These calculated values have been blurred a little, so none is exact

formula & space group & case & method & remark & result \\
\hline
α-Al2O3 & - & nearest-neighbor pair of an Y atom occupying an Al site and La at an Al site & approximate HSE06 & some electrons of La_Al–Y_Al(-2) may be the host's own & binding energy evaluated at the conduction band's bottom 0.08 eV \\
wurtzite GaN & - & substitutional O on the N site next to In on the Ga sublattice & approximate HSE06 & - & binding energy when E_F lies at the conduction band's bottom -0.22 eV \\
fcc Ir & - & Al substituting Ir and migrating via a Ir vacancy & approximate r2SCAN & - & migration energy (in all three dimensions) 2.11 eV \\
germanium & - & antimony replacing a germanium atom beside indium at a germanium site & approximate HSE06 & - & binding energy (positive if they attract) (In_Ge(-1) + Sb_Ge(+1) → In_Ge–Sb_Ge(0)) 0.39 eV \\
monoclinic HfO2 & - & complex of Ba on the Hf site and S at an O site & approximate HSE06 & the host may rearrange around Ba_Hf(0) & complex binding energy for total charge +2 3.93 eV \\
4H-SiC & - & Sc_Si-V_C complex & approximate HSE06 & - & -1/-2 ionization level above the VBM 2.49 eV \\
cubic GaP & - & first-neighbour pair formed by substitutional Zn on the Ga site and Mg on the Ga sublattice & approximate HSE06 & - & binding energy (positive if they attract) (Mg_Ga(-1) + Zn_Ga(-1) + h⁺ → Mg_Ga–Zn_Ga(-1)) 0.46 eV \\
rock-salt TaC & - & Ta-site Si with an adjacent Ta vacancy & approximate r2SCAN & The lowest form has the vacancy as far from the guest as the definition allows, so they may repel, and be kept together only by the definition & migration barrier (in all three dimensions) 4.84 eV \\
silicon & - & Ge_Si-O_i pair & approximate HSE06 & - & binding energy of the complex formed via Ge_Si(0) + O_i(0) → Ge_Si–O_i(0) 0.27 eV \\
c-BN & - & 1NN complex of the N monovacancy with a vacancy left by a missing B atom & approximate HSE06 & - & transition level below conduction band (-1/-2) 3.08 eV \\
bixbyite In2O3 & - & substitutional Zr on the In sublattice paired with an In vacancy & approximate HSE06 & Zr_In–v_In(+2) can rearrange into a lower defect; the host may rearrange around Zr_In–v_In(+2); the host may rearrange around v_In(+1) & binding energy (positive if they attract) (Zr_In(+1) + v_In(+1) → Zr_In–v_In(+2)) 0.52 eV \\
BeO & - & 0 state of vacancy-mediated Ti_Be (V_Be partner), wurtzite & approximate r2SCAN & - & migration energy (within the (0 0 1) plane) 2.62 eV \\
monoclinic ZrO2 & P21/c & Ca on the Zr site next to substitutional Ta on the Zr sublattice & approximate HSE06 & the host may rearrange around Ca_Zr–Ta_Zr(+1); the host may rearrange around Ca_Zr(0) & complex binding energy for total charge +1 0.55 eV \\
Hf0.5Zr0.5O2 in hafnia's polar orthorhombic form, with Hf and Zr in alternate (001) planes & - & complex of Ga replacing a Hf atom and a Ti atom occupying a Hf site & approximate HSE06 & - & transition level above valence band (-1/-2) 3.14 eV \\
Si3N4 & - & mobile interstitial P, q = -1, β-phase & approximate r2SCAN & - & activation energy for migration (along [0 0 1]) 0.15 eV \\
ZrN & Fm-3m & vacancy-mediated rhenium diffusion, rock-salt, on Zr's site, paired with a vacancy of Zr & approximate r2SCAN & The lowest form has the vacancy as far from the guest as the definition allows, so they may repel, and be kept together only by the definition & migration barrier (in all three dimensions) 3.74 eV \\
zinc-blende GaSb & - & nearest-neighbor pair of a Sb vacancy and Be at a Ga site & approximate HSE06 & the host may rearrange around Be_Ga–v_Sb(-2) & transition level for 0/-2 relative to the VBM 0.45 eV \\
diamond (C) & - & B substituting for C in the first coordination shell of substitutional B on the C site & approximate HSE06 & - & fixed-charge binding energy for B_C(-1) + B_C(-1) → B_C–B_C(-2) -2.25 eV \\
MgO & Fm-3m & vacancy-mediated Zn diffusion, rock-salt, on Mg's site, paired with a vacancy of Mg, charge -2 & approximate r2SCAN & 1 of the search's elastic bands or relaxations gave no result, which could hide a lower path & diffusion barrier (in all three dimensions) 2.28 eV \\
HfSiO4 & I41/amd & fluorine in place of one oxygen atom & approximate HSE06 & the host may rearrange around F_O(-1) & transition level above valence band (+1/-1) 5.63 eV \\
tetragonal SrTiO3 & - & single Sc atom replacing Ti paired with a single Nb atom replacing Ti at nearest-neighbour distance & approximate HSE06 & sensitive to the host's soft mode; the perfect host can distort, which the reference lacks & complex binding energy with E_F at the host's own trapped hole's level -0.33 eV \\
zinc-blende SiGe & - & 1NN complex of one O atom in an interstitial position with one C atom in place of a host Si atom, an ordered alloy & approximate HSE06 & C_Si–O_i(0) can rearrange into a lower defect; C_Si(0) can rearrange into a lower defect & fixed-charge binding energy for C_Si(0) + O_i(0) → C_Si–O_i(0) 0.63 eV \\
rhombohedral LaAlO3 & - & Mg in place of one Al atom next to a vacant Al site & approximate HSE06 & the host may rearrange around v_Al(-1) & stabilization energy of the pair in Mg_Al(-1) + v_Al(-1) → Mg_Al–v_Al(-2) 0.28 eV \\
low quartz (SiO2) & - & Ga on Si's site next to Ge on Si's site & approximate HSE06 & - & charge-neutral pair binding energy 0.36 eV \\